Surrogate-model predictions

We ran ML-predicted HSE06 on $\mathrm{Sc_{Hf}}$–$\mathrm{Mo_{Hf}}$ in monoclinic hafnium dioxide (remark: shallow levels aren't counted) and found that its (0/−) defect level above the top of the valence band is 3.48 eV.

We ran estimated HSE06 on $\mathrm{Y_{Al}}$–$\mathrm{La_{Al}}$ in theta-aluminium oxide [C2/m] (remark: shallow levels aren't counted) and found that its (+/0) defect level above the top of the valence band is 0.68 eV.

When Na on Si's site next to Sc on Si's site in beta-Si3N4 [P63/m] is calculated with surrogate HSE06 (remark: shallow levels aren't counted), the (−/2−) defect level above the top of the valence band is 1.51 eV.

When N on O's site next to interstitial Fe in bixbyite In2O3 [Ia-3] is calculated with surrogate HSE06 (remark: shallow levels aren't counted), the (2+/+) defect level above the top of the valence band is 1.47 eV.

When N on O's site next to Ni on Y's site in cubic Y2O3 [Ia-3] is calculated with ML-predicted HSE06 (remark: shallow levels aren't counted), the (2−/3−) defect level above the top of the valence band is 4.94 eV.

When $\mathrm{Zn_{C}}$–$\mathrm{Sb_{C}}$ in 4H-carborundum is calculated with surrogate HSE06 (remark: shallow levels aren't counted), the (+/0) defect level above the top of the valence band is 1.15 eV.

When N on Ga's site next to interstitial H in wurtzite GaN [P63mc] is calculated with surrogate HSE06 (remark: shallow levels aren't counted), the (3+/2+) defect level above the top of the valence band is 0.12 eV.

We ran ML-estimated HSE06 on $\mathrm{Y_{Si}}$–$\mathrm{N_{O}}$ in alpha-quartz silicon(IV) oxide [P3$_2$21] (remark: shallow levels aren't counted) and found that its (2+/+) defect level above the top of the valence band is 1.33 eV.

When $\mathrm{Re_{Hf}}$–$\mathrm{Mg_{Zr}}$ in HfZrO$_4$ (hafnium zirconate) [Pc] (alloy in an ordered configuration) is calculated with ML-HSE06 (remark: shallow levels aren't counted), the (3+/+) defect level above the top of the valence band is 0.65 eV.

When $\mathrm{La_{B}}$–$\mathrm{As_{N}}$ in h-boron nitride [P6$_3$/mmc] is calculated with ML-predicted HSE06 (remark: shallow levels aren't counted), the (4+/3+) defect level above the top of the valence band is 0.28 eV.

When N on O's site next to interstitial C in wurtzite ZnO [P63mc] is calculated with ML-HSE06 (remark: shallow levels aren't counted), the (2+/+) defect level above the top of the valence band is 0.34 eV.

We ran ML-HSE06 on $\mathrm{Y_{Ge}}$–$\mathrm{C_{O}}$ in alpha-quartz germanium oxide [P3$_1$21] (remark: shallow levels aren't counted) and found that its (2+/+) defect level above the top of the valence band is 2.12 eV.